# Values estimated by a neural network (not simulated directly)

ML-r2SCAN+rVV10 predicts that a film of In (101) on LaScO₃ (001) (remark: this method failed a lab check) has a separation work of 0.8 J/m^2.

ML-HSE06 hybrid DFT predicts that N on O's site in CsSb(PO4)2 (P-3) (remark: further charges may be stable) has a (0/+) donor level above the valence band of 0.6 eV.

ML-r2SCAN meta-GGA predicts that MoBe₁₆Sn₇Ge₈As₃₂ (P4̄, #81) has a modulus of rigidity of 50 GPa.

ML-r2SCAN with HSE06 band edges predicts that ScAl₃ on a Si (111) substrate, with segregated Pt (remark: this method failed a lab check) has an n-SBH of 0.4 eV.

ML-r2SCAN meta-GGA gives BaCuAgAs₂(118) surface (I4̄m2, #119) a work function Φ of 3.7 eV.

ML-r2SCAN+rVV10 gives 1T-cobalt disulfide(011̄3) surface a γ_surf of 0.6 J/m^2.

ML-r2SCAN+rVV10 with HSE06 band edges gives a Sb₂Se₃ (100) (Pnma)/CaMg₂Sb₂ (0001) (P3̄m1) stack a VBO (film relative to the substrate) of -1.4 eV.

ML-r2SCAN meta-GGA gives Sr₅O₄ (Immm, #71) an enthalpy of formation of -2.6 eV/atom.

ML-r2SCAN meta-GGA predicts that Ti₃TeO₈(100) surface (P2₁/c, #14) has a VBM depth below vacuum of 6.5 eV.

ML-r2SCAN+rVV10 predicts that Ca₃SnO(211) surface (Pm3̄m, #221) has a work function Φ of 2.4 eV.

ML-r2SCAN+rVV10 with HSE06 band edges gives a film of HoS (100) (Fm3̄m) on ZrS₃ (001) (P2₁/m) (remark: this method failed a lab check; 4f levels left out) an n-SBH of 0.2 eV.

ML-r2SCAN meta-GGA gives a stack with a mixed oxide of boron (50%) and niobium (50%) between amorphous SiO₂ and amorphous HfO₂ (remark: a learned potential made the glass; this method failed a lab check; the HfO2 is largely crystalline) a shift in threshold voltage of -0.19 V.

ML-HSE06 + SOC predicts that a GaP₀.₁₈₇₅As₀.₈₁₂₅/Ga₀.₂₅Al₀.₇₅As heterostructure grown on GaAs(001) (remark: this method failed a lab check) has a CBO (second layer relative to the first layer) of 0.1 eV.

ML-r2SCAN meta-GGA predicts that the crystalline VN–Al₂O₃ interface (remark: a learned potential made the glass) has an unrelaxed work of separation of 1.3 J/m^2.

ML-r2SCAN+U predicts that Na₃FeO₃ (P2₁/c, #14) (at 300 K) has a lattice contribution to thermal conductivity in the isotopically pure limit of 2.8 W/(m·K).

ML-r2SCAN+rVV10 with HSE06 band edges predicts that a film of TaN (112̄0) (P6̄m2) on SiSe₂ (100) (Ibam) (remark: this method failed a lab check) has an n-SBH of 0.9 eV.

ML-HSE06 hybrid DFT gives MgSF₄ (I4, #79) an estimated bandgap energy of 5.3 eV.

ML-r2SCAN+rVV10 gives Cu₂ZnTiTe₄ (I4̄2m, #121) an average LTC at 300 K excluding isotope scattering, from r2SCAN Boltzmann transport calculations of 5 W/(m·K).

ML-r2SCAN+rVV10 gives Mg₃WP₄(012̄) surface (P1, #1) a γ_surf of 0.9 J/m^2.

ML-r2SCAN+rVV10 gives amorphous Sb77La23 oxide (remark: a learned potential made the glass) a ρ of 5.9 g/cc.

ML-r2SCAN meta-GGA predicts that Li₄Ag₂SbAsS₈ (I4̄2m, #121) has an enthalpy of formation of -0.7 eV/atom.

ML-r2SCAN meta-GGA predicts that La₅RuZn₂ (Pbam, #55) has a modulus of rigidity of 15 GPa.

ML-r2SCAN+U and HSE06 predicts that FeInO₃ (P6₃/mmc, #194) has an ε_inf of 4.7.

ML-r2SCAN+rVV10 with HSE06 band edges predicts that a Sb₂Te₃ (0001) (R3̄m)/PrAgS₂ (001) (P2₁/c) stack (remark: 4f levels left out) has a VBO (film relative to the substrate) of 0.8 eV.

ML-r2SCAN meta-GGA gives crystalline Mo3ZrN4 on amorphous Al2O3 (remark: a learned potential made the glass) an unrelaxed work of separation of 1.6 J/m^2.

ML-HSE06 hybrid DFT gives BiMoO₄F (C2/m, #12) an estimated bandgap energy of 4.6 eV.

ML-r2SCAN+rVV10 predicts that TaN (112̄0) (P6̄m2)/AuSn (0001) (P6₃/mmc) (remark: this method failed a lab check) has an ideal work of separation (W_sep) of 2.6 J/m^2.

ML-r2SCAN meta-GGA gives BaNi₅Ga₃ (Pbcm, #57) a r2SCAN plasma frequency of 2.5 eV.

ML-r2SCAN with HSE06 band edges predicts that NbIr3 on H-terminated diamond(111) (remark: this method failed a lab check) has an n-SBH of 4.5 eV.

ML-r2SCAN+rVV10 predicts that ordered Al₀.₂₅Ga₀.₇₅Sb(100) surface (P4̄3m, #215) (from the bulk band edges) has a VBM depth below vacuum of 4.6 eV.

ML-r2SCAN meta-GGA gives La6Al6Fe2Si9 (Cmcm) a bare plasma frequency ω_pl of 1.5 eV.

ML-r2SCAN+rVV10 gives CoTiW₂S₆ (P3̄m1, #164) a bare plasma frequency ω_pl of 1.4 eV.